compound; symmetry; method; stiffness coefficient c66 [GPa]
CuPd3Se2; P4mm; ML-r2SCAN meta-GGA; 20
AuPaY2; P4/mmm; ML-r2SCAN meta-GGA; 35
Ge5La2MgYb2Zn; P4/mbm; ML-r2SCAN meta-GGA; 49
Au3Pd2Zn4; C2/m; ML-r2SCAN meta-GGA; 54
BaAgAl3; I4mm; ML-r2SCAN meta-GGA; 32
MgZn4Se5; I-4m2; ML-r2SCAN+rVV10; 18
Ru2CuGe; I4/mmm; ML-r2SCAN meta-GGA; 102
CaLaZn3; Cmcm; ML-r2SCAN meta-GGA; 21
CaLaMnO6Sn; Pc; ML-r2SCAN+U; 73
BCY2; Amm2; ML-r2SCAN meta-GGA; 61
O3Sb4Te3; Cm; ML-r2SCAN+rVV10; 26
DyFeS3; Pnma; ML-r2SCAN+U; 51
AuPdAg; P4/nmm; ML-r2SCAN meta-GGA; 31
Hf4PtSi5; C2/m; ML-r2SCAN meta-GGA; 94
CoGa2Ru; P4/mmm; ML-r2SCAN meta-GGA; 113
C8H4CoN2O4; Pnma; ML-r2SCAN+rVV10; 13
C9GeIn19Mg5; Ima2; ML-r2SCAN meta-GGA; 25
B4LaSi; Pbam; ML-r2SCAN meta-GGA; 162
Ti3GeO8; Cmmm; ML-r2SCAN meta-GGA; 77
Au2Ca8Ir; Cm; ML-r2SCAN meta-GGA; 16
RuSb4Br2; C2/m; ML-r2SCAN+rVV10; 10
CaCu2Eu2Te6; C2/c; ML-r2SCAN meta-GGA; 19
Au2Ca6Ga12OPt9; P4/m; ML-r2SCAN meta-GGA; 22
Cs2Mn2PSb; Pna21; ML-r2SCAN+rVV10; 12